Estimates for ideal, clean interfaces

When Pm-3n Nb3Au(100) on I4/mcm Fe2B(001) is calculated with ML-r²SCAN+rVV10, the work of separation (WoS) is 4.62 J m⁻².
When Cmce Ga(001) on R-3m KSmS2(10-11) is calculated with ML-r²SCAN+rVV10 (remark: this method failed a lab check: work of separation), the work of separation (WoS) is 0.53 J m⁻².
When P-3m1 Co2AlSi2(0001) on P2/c GdTaO4(010) is calculated with ML-r²SCAN+rVV10 (remark: this method failed a lab check: work of separation), the work of separation (WoS) is 0.99 J m⁻².
When Pnma Co2Si(100) on P21/c TaON(100) is calculated with ML-r²SCAN+rVV10 (remark: this method failed a lab check: work of separation), the work of separation (WoS) is 1.8 J m⁻².